Learned estimates of DFT results for real and hypothetical materials:

Task: estimate the ML-r²SCAN+rVV10 with HSE06 band edges result for a cubic NdN (100)/rhombohedral WS2 (0001) heterostructure (remark: 4f levels left out).
Answer: valence offset (film less substrate) 0.81 eV

Q: What does ML-r²SCAN+rVV10 with HSE06 band edges give for an orthorhombic Pb3O4 (100)/tetragonal SnO2 (100) heterostructure?
A: The valence offset (film less substrate) is 1.49 eV.

Q: What does ML-r²SCAN+rVV10 with HSE06 band edges give for a rhombohedral Sb2Te3 (0001)/rhombohedral Al2O3 (11-23) heterostructure, lattice match 2?
A: The valence offset (film less substrate) is 2.26 eV.

Q: What does ML-r²SCAN+rVV10 with HSE06 band edges give for a cubic La2Hf2O7 (110)/tetragonal CuInS2 (110) heterostructure?
A: The valence offset (film less substrate) is -2.16 eV.

Q: What does ML-r²SCAN+rVV10 with HSE06 band edges give for a cubic CaSe (100)/rhombohedral NaHoS2 (10-14) heterostructure (remark: 4f levels left out)?
A: The valence offset (film less substrate) is 0.63 eV.

Q: What does ML-r²SCAN+rVV10 with HSE06 band edges give for a cubic CsPbBr3 (100)/tetragonal PbClF (001) heterostructure?
A: The valence offset (film less substrate) is 2.87 eV.

Task: estimate the ML-r²SCAN+rVV10 with HSE06 band edges result for a tetragonal AlInP2 (100) [zincblende (110)]/cubic ZnAl2O4 (110) heterostructure.
Answer: valence offset (film less substrate) 2.84 eV

Task: estimate the ML-r²SCAN+rVV10 with HSE06 band edges result for a cubic In2O3 (100)/rhombohedral Bi2GeTe4 (0001) heterostructure, lattice match 2.
Answer: valence offset (film less substrate) -2.43 eV

Task: estimate the ML-r²SCAN+rVV10 with HSE06 band edges result for a rhombohedral BaB2O4 (11-20)/hexagonal InN (0001)A heterostructure.
Answer: valence offset (film less substrate) -2.43 eV

Q: What does ML-r²SCAN+rVV10 with HSE06 band edges give for I-4 ZnIn2Se4(100) on I4/mcm BaTe2(112)?
A: The valence offset (film less substrate) is -1.21 eV.

Q: What does ML-r²SCAN+rVV10 with HSE06 band edges give for a trigonal MgCl2 (0001)/rhombohedral Sb2Te2Se (0001) heterostructure?
A: The valence offset (film less substrate) is -4.29 eV.

Q: What does ML-r²SCAN+rVV10 with HSE06 band edges give for a cubic GeTe (110)/rhombohedral NaInSe2 (10-14) heterostructure?
A: The valence offset (film less substrate) is 1.61 eV.

Q: What does ML-r²SCAN+rVV10 with HSE06 band edges give for a cubic GaP (110)/monoclinic ZrS3 (001) heterostructure?
A: The valence offset (film less substrate) is 1.04 eV.

Q: What does ML-r²SCAN+rVV10 with HSE06 band edges give for an orthorhombic GdScO3 (001)/orthorhombic RbO (011) heterostructure, lattice match 2 (remark: 4f levels left out)?
A: The valence offset (film less substrate) is -1.94 eV.

Q: What does ML-r²SCAN+rVV10 with HSE06 band edges give for a cubic NaCl (100)/tetragonal CaZnF4 (001) heterostructure?
A: The valence offset (film less substrate) is 2.01 eV.

Task: estimate the ML-r²SCAN+rVV10 with HSE06 band edges result for a monoclinic Ag2ZnSiS4 (010)/cubic MgO (100) heterostructure.
Answer: valence offset (film less substrate) 0.33 eV

Task: estimate the ML-r²SCAN+rVV10 with HSE06 band edges result for a tetragonal BaTe3 (001)/orthorhombic ZnSiN2 (010) heterostructure.
Answer: valence offset (film less substrate) 1.33 eV

Task: estimate the ML-r²SCAN+rVV10 with HSE06 band edges result for a tetragonal Cu2CdGeSe4 (103)/hexagonal SrTa4O11 (11-22) heterostructure.
Answer: valence offset (film less substrate) 2.91 eV

Q: What does ML-r²SCAN+rVV10 with HSE06 band edges give for a tetragonal AgYTe2 (001)/cubic SrTiO3 (100) heterostructure, lattice match 2?
A: The valence offset (film less substrate) is 2.97 eV.

Task: estimate the ML-r²SCAN+rVV10 with HSE06 band edges result for a cubic AgBr (100)/cubic TlCl (100) heterostructure, lattice match 2.
Answer: valence offset (film less substrate) 0.01 eV

Task: estimate the ML-r²SCAN+rVV10 with HSE06 band edges result for a cubic Cs2GeF6 (111)/orthorhombic AlInN2 (110) [wurtzite (10-10)] heterostructure, lattice match 2.
Answer: valence offset (film less substrate) -5.27 eV

Task: estimate the ML-r²SCAN+rVV10 with HSE06 band edges result for P-4m2 Si3C(210) [diamond structure (310)] on R-3m RbHoO2(10-11) (remark: 4f levels left out).
Answer: valence offset (film less substrate) 3.05 eV

Task: estimate the ML-r²SCAN+rVV10 with HSE06 band edges result for a cubic KH (100)/tetragonal Si3Ge (210) [diamond structure (310)] heterostructure.
Answer: valence offset (film less substrate) -1.72 eV

Q: What does ML-r²SCAN+rVV10 with HSE06 band edges give for a cubic BeTe (111)B/orthorhombic Cu2CdSiSe4 (010) heterostructure?
A: The valence offset (film less substrate) is 0.75 eV.

Q: What does ML-r²SCAN+rVV10 with HSE06 band edges give for P-3m1 PtS2(0001) on P4mm BaTiO3(100), fit 2?
A: The valence offset (film less substrate) is 1.12 eV.

Q: What does ML-r²SCAN+rVV10 with HSE06 band edges give for a rhombohedral CaPtF6 (10-11)/orthorhombic ScAlN2 (110) [wurtzite (10-10)] heterostructure, lattice match 2?
A: The valence offset (film less substrate) is -2.49 eV.

Task: estimate the ML-r²SCAN+rVV10 with HSE06 band edges result for a cubic TlCl (110)/orthorhombic BaSi2O5 (100) heterostructure.
Answer: valence offset (film less substrate) 1.89 eV

Task: estimate the ML-r²SCAN+rVV10 with HSE06 band edges result for a tetragonal ZrO2 (100)/cubic Bi4Ge3O12 (100) heterostructure.
Answer: valence offset (film less substrate) -0.34 eV

Q: What does ML-r²SCAN+rVV10 with HSE06 band edges give for an orthorhombic BaTiO3 (100)/cubic CaTe (100) heterostructure, lattice match 2?
A: The valence offset (film less substrate) is -3.22 eV.

Q: What does ML-r²SCAN+rVV10 with HSE06 band edges give for Fm-3m CsF(100) on P42/nmc HfO2(100)?
A: The valence offset (film less substrate) is -1.94 eV.

Q: What does ML-r²SCAN+rVV10 with HSE06 band edges give for a tetragonal Bi2O2Se (112)/trigonal SnS2 (0001) heterostructure, lattice match 2?
A: The valence offset (film less substrate) is 1.69 eV.

Q: What does ML-r²SCAN+rVV10 with HSE06 band edges give for a cubic SiC2N4 (100)/TiO2 (101) (P4_2/mnm) heterostructure, lattice match 2?
A: The valence offset (film less substrate) is 0.33 eV.